Machine-learning estimates for materials that may not exist.

ML-r²SCAN run on a-ZrO2 covered by largely disordered Ni3Hf (remark: a learned potential made the glass) finished: work of adhesion Wad for rigid separation = 3.79 J m⁻²
ML-r²SCAN run on a-ZrO2 covered by TaMo (remark: a learned potential made the glass) finished: work of adhesion Wad for rigid separation = 3.28 J m⁻²
ML-r²SCAN run on Os3Ta on amorphous SiO2 (remark: a learned potential made the glass) finished: work of adhesion Wad for rigid separation = 1.37 J m⁻²
ML-r²SCAN run on a-SiO2 covered by crystalline W3MoC4 (remark: a learned potential made the glass) finished: work of adhesion Wad for rigid separation = 0.60 J m⁻²
ML-r²SCAN run on a-Al2O3 covered by Sr3Tc (remark: a learned potential made the glass) finished: work of adhesion Wad for rigid separation = 2.44 J m⁻²
ML-r²SCAN run on a-SiO2 covered by W3Os (remark: a learned potential made the glass) finished: work of adhesion Wad for rigid separation = 1.72 J m⁻²
ML-r²SCAN run on a-ZrO2 covered by Os3Pb (remark: a learned potential made the glass) finished: work of adhesion Wad for rigid separation = 0.28 J m⁻²
ML-r²SCAN run on a-ZrO2 covered by AlZr, with 2 interfacial O atoms per nm² (remark: a learned potential made the glass) finished: work of adhesion Wad for rigid separation = 3.49 J m⁻²